Surrogate-model predictions

low quartz (SiO<sub>2</sub>), vacancy-K pair (V<sub>O</sub>–K<sub>i</sub>) by ML-HSE (remark: shallow levels aren't counted) -> (0/−) CTL above the VBM 6.39 eV
CaF2 [Fm-3m], B on Ca's site next to interstitial F by ML-estimated HSE (remark: shallow levels aren't counted) -> (0/2−) CTL above the VBM 8.05 eV